Estimated by a model fitted to DFT

| crystal | system | functional | E_bind for Sn_Zr^{0} + Sr_Zr^{2-} -> (Sn_Zr–Sr_Zr)^{2-} (positive if bound) [eV] |
|---|---|---|---|
| baddeleyite (ZrO2) | defect pair of a Sr dopant on a Zr site and a Sn dopant on a Zr site | ML-predicted HSE06 | 0.24 |